Estimates, from a fitted model

For each compound: ML-estimated optical refractive index; ML-estimated θ_D [K]; ML-estimated atomic volume Ω [Å³]; ML-estimated static dielectric constant
Nb₀.₅₁Ta₀.₄₉BO₄ 2.23 724 8.93 16
N₂H₈RuF₆ 1.52 345 8.62 4.8
Ba₄SiN₄ 2.57 224 21.1 24
Cl2Ge 2.04 184 26.0 17
LiTmS₂ 2.31 315 20.0 15
LiAgC₂N₂ (space group #148) 1.65 197 16.73 5.3
Lu₀.₂₇Gd₀.₇₃VO₄ (space group #141) 2.02 397 13.57 11
K₀.₉₂Na₀.₀₈FeS₂O₈ 1.69 396 13.58 8
SnAs₂S₆ 2.75 209 23.7 16
Ba₀.₈₇₂Ca₀.₈₈₄₇Cd₀.₀₉₈₃Sr₀.₁₄₇C₂O₆ 1.66 371 13.10 9
LaFeBi₄O₉ 2.50 279 15.15 44
Br₂H₄MnO₂ 1.72 236 14.63 6.7
NaFeCl₃(H₂O)₂ 1.62 299 14.07 5.8
NaFeTeHO₅ 1.96 432 11.17 13
RbCr₂AgO₇ 2.07 226 16.23 8
YSc2BrO4 1.99 443 15.27 13
Ba₃Lu₆Si₂O₁₆ 1.92 382 13.93 15
Ag₂KFeF₆ 1.58 241 14.83 9
Sr₃Ge₂H₄Br₃N₄ 1.91 252 18.32 9
Li₀.₀₈Ti₀.₆₀₆H₀.₄₀₄O₂ 2.02 470 11.09 16
Ba₂Ta₄VAsO₁₇ 2.05 357 14.40 31
BaCS₃ 2.06 206 24.3 9
CuH₄F₂S₂ 1.82 268 12.05 5.8
C₆FeN₆Rb₃ 1.57 235 19.32 5.6